Estimates, from a fitted model

# ML-estimated thermal conductivity [W/(m K)]
Nb4Ag6Te4Mo3O30 is 0.77
Ca3TlSbTe5 is 0.63
Si0.97Ge0.03O2 is 5.1
Si2.88Ge0.12B3.71O0.22 is 23.4
Hf0.95Cu0.05Te5 is 3.82
Cd0.96Be0.04Se is 3.95
In0.02Ga0.98Sb is 17.2
Te0.9Se0.1 is 1.25